Note: every value here is a machine-learned estimate of the named method's result; none was calculated or measured. Some random noise has been added.

Going by ML-estimated HSE06, the association energy (energy cost of separating the pair) for neutral defects for an interstitial Ta atom next to a missing Zn atom (Ta(i)–v(Zn)) in B4 ZnO should be 8.0 eV.
The ML-estimated HSE06 result for the complex binding energy for neutral defects (isolated defects minus complex) of a Ta–Sc defect pair (Taᵢ–Sc_In) in CuAu-I ordered In₀.₅Ga₀.₅As (P4̄m2, No. 115, an ordered alloy) is about 0.6 eV.
Our ML-estimated HSE06 estimate of the pairing energy for neutral pair from neutral constituents (energy cost of separating the pair) for a defect pair of a zinc self-interstitial and a bismuth-for-sulfur substitution in zincblende ZnS (F4̄3m) is about 3.3 eV.
Going by ML-estimated HSE06, the pair binding energy for neutral defects (energy released on pairing) for the carbon interstitial adjacent to zirconium on the silicon site (C_i–Zr_Si) in beta-Si3N4 should be 1.3 eV.
Turning to the Zn_Si–Sb_Zr pair in zirconium orthosilicate (ZrSiO₄) (I4₁/amd, #141), the ML-estimated HSE06 pair binding energy (> 0 is attractive) for neutral defects amounts to 5.3 eV.
If you need the association energy (neutral defects, energy cost of separating the pair) for Mo(i)–B(i) in cubic AsB, ML-estimated HSE06 gives 1.46 eV.
